Predictions of a model fitted to DFT for real and hypothetical materials:

[ML-r²SCAN] Pt2ZrB2 in P4/nmm: modulus of rigidity (G) = 72 GPa
[ML-r2SCAN+U] MoZnCa2O6 in R-3m: modulus of rigidity (G) = 48.0 GPa
[ML-r²SCAN] VTiGeN in P-3m1: modulus of rigidity (G) = 103 GPa
[ML-r2SCAN+rVV10] PdV2Se6 in C2/m: modulus of rigidity (G) = 19.5 GPa
[ML-r²SCAN] SnPd2BaAs in R3m: modulus of rigidity (G) = 24.1 GPa
[ML-r²SCAN] Al5Rh6Mn in Cmmm: modulus of rigidity (G) = 114 GPa
[ML-r²SCAN] KBrF6 (potassium hexafluorobromate) in R-3m: modulus of rigidity (G) = 9.1 GPa
[ML-r²SCAN] Mg2Ba2As2Se in R-3m: modulus of rigidity (G) = 30.2 GPa
[ML-r²SCAN] Cd9SiS11 in Fd-3m: modulus of rigidity (G) = 29.7 GPa
[ML-r2SCAN+rVV10] Mg2BaP2 in I4/mmm: modulus of rigidity (G) = 31.0 GPa
[ML-r²SCAN] In3Ir2Co in Amm2: modulus of rigidity (G) = 58 GPa
[ML-r²SCAN] Ge4Te7As3P in P-6m2: modulus of rigidity (G) = 21.6 GPa
[ML-r²SCAN] Zr6La7CaN14 in P-3m1: modulus of rigidity (G) = 108 GPa
[ML-r2SCAN+rVV10] Na4GeCr4·14H2O in C2: modulus of rigidity (G) = 13.1 GPa
[ML-r²SCAN] AuZrHfF in P4mm: modulus of rigidity (G) = 54 GPa
[ML-r2SCAN+rVV10] Cr3MoTe4Se4 in P-6m2: modulus of rigidity (G) = 21.8 GPa